Output of a DFT surrogate for possibly hypothetical materials (not calculations).

When interstitial Be in CsLaMnTe3 (space group Cmcm) (in the growth that favours it most) is calculated with ML-r2SCAN+rVV10 with HSE06 band edges (remark: further charges may be stable), the formation energy for E_F in the middle of the band gap is 1.99 eV. We ran an ML model of the study of a defect (r2SCAN, against HSE06's band edges) on Ge on S's site in CuSCN (space group P63mc) (remark: further charges may be stable) and found that its ΔH_f of the defect at E_F = E_VBM + E_g/2 in its most favorable growth limit is 3.14 eV. We ran ML-r2SCAN with HSE06 band edges on a S_Sn center in Ga2SnS (space group I-42d, tetragonal) (under the most favorable growth conditions for the defect) (remark: further charges may be stable) and found that its formation energy for E_F in the middle of the band gap is 1.35 eV. When an O_P center in Ca5P8 (space group C2/m, monoclinic) (under the most favorable growth conditions for the defect) is calculated with ML-r2SCAN with HSE06 band edges (remark: further charges may be stable), the formation energy for E_F in the middle of the band gap is 1.53 eV. We ran ML-r2SCAN with HSE06 band edges on an Al_i center in PbAlF5 (space group I4/m, tetragonal) (under the most favorable growth conditions for the defect) (remark: further charges may be stable) and found that its formation energy for E_F in the middle of the band gap is 2.43 eV. We ran ML-r2SCAN with HSE06 band edges on a Si_Ag center in Ag2Hg2SiSeS4 (space group P1, triclinic) (under the most favorable growth conditions for the defect) (remark: further charges may be stable) and found that its formation energy for E_F in the middle of the band gap is 1.12 eV. We ran ML-r2SCAN with HSE06 band edges on a Ca_Ag center in CaAgYS3 (space group P2_1/m, monoclinic) (under the most favorable growth conditions for the defect) (remark: further charges may be stable) and found that its formation energy for E_F in the middle of the band gap is 2.23 eV. When a Pd_i center in W2NCl9 (space group P2_1/c, monoclinic) is calculated with an ML model of the study of a defect (r2SCAN+rVV10, against HSE06's band edges, with one trapped carrier's self-interaction removed) (remark: further charges may be stable), the ΔH_f of the defect at E_F = E_VBM + E_g/2 in its most favorable growth limit is 0.40 eV.